Properties predicted by machine learning.

Formula	Space group	System	Theory	Remark	Result
Zr<sub>3</sub>NbSN<sub>3</sub>	P4/nmm	-	ML-r2SCAN meta-GGA	-	modulus of rigidity (G) 102 GPa
amorphous Al45Si40Mg10Ti5 oxide	-	-	an ML model of a learned potential	-	mass density ρ<sub>m</sub> 2.6 g cm⁻³
Y<sub>3</sub>SO<sub>7</sub>	C2	-	ML-r2SCAN+U	-	predicted band gap 2.6 eV
Hf<sub>2</sub>Zn<sub>2</sub>GaO<sub>2</sub>	P4/nmm	-	ML-r2SCAN meta-GGA	-	plasma energy 4.7 eV
NbO<sub>2</sub>F	Cc	-	ML-r2SCAN meta-GGA	-	lattice contribution to the thermal conductivity at room temperature (directional average, single isotope per element, r2SCAN + BTE) 4 W m⁻¹ K⁻¹
KRbRa4I2O12	P-1	-	ML-r2SCAN meta-GGA	-	electron effective mass 0.5 m_e
amorphous Hf74La13Ta9Sc4 oxide	-	-	ML-r2SCAN meta-GGA	a learned potential made the glass	ε<sub>s</sub> 20
Ba3SrCeCuGe	P63/mmc	-	ML-r2SCAN meta-GGA	-	predicted band gap 0.0 eV
amorphous boron tungsten silicon oxynitride (W/(B+W+Si) = 0.24, Si/(B+W+Si) = 0.22, N/(N+O) = 0.85)	-	-	ML-r2SCAN+rVV10	a learned potential made the glass	energy of formation from the elements -1.2 eV atom⁻¹
ScAgF<sub>4</sub>	P3	-	ML-r2SCAN meta-GGA	-	predicted band gap 3.2 eV
CuC(20-21) surface	P6<sub>3</sub>/mmc	-	ML-r2SCAN meta-GGA	-	WF 4.5 eV
oxygen in copper at 700 K	-	-	ML-r2SCAN meta-GGA	-	GB segregation free energy -0.8 eV
Y<sub>3</sub>Al<sub>7</sub>V<sub>8</sub>Co<sub>8</sub>Cu<sub>7</sub>	P-6m2	-	ML-DFT (PBEsol)	-	bulk modulus 156 GPa
BaTlSe4	P4/nbm	-	ML-r2SCAN+rVV10	-	hole effective mass 1.0 m_e
Y3Pd4Al7	C2/m	-	ML-r2SCAN, quasi-harmonic to first order	-	average linear CTE at room temperature (r2SCAN) 11 ppm/K
LaCuTe<sub>2</sub>	P2<sub>1</sub>/c	-	ML-r2SCAN+rVV10	-	hole effective mass 0.4 m_e
amorphous Ge38Se45S17	-	-	ML-r2SCAN+rVV10	a learned potential made the glass	energy of formation from the elements -0.2 eV atom⁻¹
Mg<sub>16</sub>PoHf<sub>15</sub>O<sub>48</sub>	P-1	-	ML-r2SCAN0	-	predicted band gap 5.3 eV
CsRbP2N4	C2/c	-	ML-r2SCAN meta-GGA	-	electron effective mass 0.5 m_e
1T-TaS<sub>2</sub>/ML MoSe<sub>2</sub>	-	-	ML-r2SCAN+rVV10 with HSE06 band edges	this method failed a lab check	n-SBH 1.3 eV
LaIr<sub>4</sub>As<sub>4</sub>(100) surface	P4<sub>2</sub>/n	-	ML-DFT (PBEsol)	-	WF 4.0 eV
ZrW<sub>2</sub>O<sub>8</sub>	P2<sub>1</sub>3	niobium atom occupying a zirconium lattice site (NbZr)	ML-HSE06 hybrid DFT	further charges may be stable	(+/0) CTL above the VBM 3.7 eV
CsBr<sub>4</sub>(100) surface	P2<sub>1</sub>/c	from the bulk band edges	ML-HSE06 hybrid DFT	-	IP 6.8 eV
monolayer phosphorene on AuIn2(111)	-	-	ML-r2SCAN+rVV10	-	ideal work of separation (unrelaxed) 0.6 J m-2